Formula, Symmetry, Case, Method, Surface energy γ [J m-2]
Ti₂₅Rh₉, "P3̄, no. 147", (101̄0) face, ML-r2SCAN+rVV10, 2.33
Co₃RuSb₈, "P2/m, no. 10", (301̄) face, ML-r2SCAN+rVV10, 1.19
GdCuHg₁₀Si₄S₈, "P1, no. 1", (010) face, ML-r2SCAN+rVV10, 0.31
Cs₂OsO₂Cl₄, "I4/mmm, no. 139", (103) face, ML-r2SCAN+rVV10, 0.20
W₃Tc, "Fm3̄m, no. 225", (211) face, ML-r²SCAN, 3.47
Sn6ZnGe, Pm-3, (110) surface, ML-r²SCAN, 0.61
Fr₂Hf(BO₃)₂, "R3̄m, no. 166", (213̄1) face, ML-r²SCAN, 0.52
KSc₃Te₄, "R3̄m, no. 166", (011̄2) face, ML-r²SCAN, 0.41
Rh₂Sc, "Cmcm, no. 63", (001) face, ML-r²SCAN, 2.01
LuLaZn, "F4̄3m, no. 216", (111) face, ML-LDA, 1.13
Lu₂Zr₄Ga₃As₃, "Cmcm, no. 63", (100) face, ML-r²SCAN, 1.38
YSiHBrF3, Pm, (010) surface, ML-r²SCAN, 0.15